Values estimated by a neural network for known or invented materials (not calculations):

Calculations on Rb2HAgO2 in Pnnm with ML-r²SCAN+rVV10 yield a heat of formation of -1.05 eV atom⁻¹.
Calculations on amorphous Zr59Zn41 oxide with ML-r²SCAN+rVV10 (remark: a learned potential made the glass) yield a material density of 5.55 g/cm³.
Calculations on the interface between Tl and AlGaN2(000-1) with ML-r²SCAN with HSE06 band edges (remark: this method failed a lab check) yield a Schottky barrier Φ_n of 3.11 eV.
With ML-HSE06 with spin–orbit coupling, we obtain for In0.625Al0.375As/In0.75Al0.25As0.5P0.5 on InP(001) (remark: this method failed a lab check) a barrier height for holes going from the first layer to the second layer of 0.16 eV.
With ML-HSE06 with spin–orbit coupling, we obtain for the InxAl1−xP (x = 0.125)–ZnxMg1−xSe (x = 0.6875) heterointerface, (110) orientation, at the in-plane lattice constant of Ge (remark: this method failed a lab check) a barrier height for holes going from the first layer to the second layer of 0.43 eV.
With ML-r2SCAN meta-GGA, we obtain for the (010) monoclinic CuIrNi3O6 surface in C2/c (from the bulk band edges) an ionization energy of 4.84 eV.
Calculations on the interface between ZrSi2 and AlGaAs2(001) with ML-r2SCAN meta-GGA yield an areal energy density of the interface of 0.07 J m-2.
With an ML model of a learned potential, we obtain for a-Ge4Si14Te36Se46 (at.%) a mass density ρ_m of 4.29 g/cm³.
Calculations on the (100) monoclinic Bi7O18Ta3 surface in C2/m (from the bulk band edges) with ML-r2SCAN meta-GGA yield an ionization energy of 5.12 eV.
Calculations on a pair of Sc_Pd and Pd_Sc antisite defects in orthorhombic Pd2RuSc in Immm (charge: 0) with ML-r2SCAN meta-GGA yield an energy required to interchange two atoms on nearby lattice sites of 1.09 eV.
With ML-r2SCAN meta-GGA, we obtain for the (010) triclinic Ca16O32Si7Ti surface in P1 a γ_surf of 0.99 J m-2.
Calculations on O substituting for S (O_S) in orthorhombic BeCs2S4Ti in Fddd with ML-HSE06 hybrid DFT (remark: further charges may be stable) yield a trap level E_t − E_v (0/-1) of 3.51 eV.
With ML-r2SCAN meta-GGA, we obtain for rhombohedral LiS4ScZn2 in R3m a modulus of rigidity (G) of 30.1 GPa.
With ML-r2SCAN meta-GGA, we obtain for trigonal Cu2LiS2 in P-3m1 a bulk modulus of 65 GPa.
Calculations on orthorhombic FInO in Pmmn with ML-r²SCAN+U+rVV10 yield a heat of formation of -2.30 eV atom⁻¹.
Calculations on the (11-20) hexagonal C3IrN3Sr3 surface in P6_3/m (from the bulk band edges) with ML-r2SCAN meta-GGA yield an ionization energy of 2.21 eV.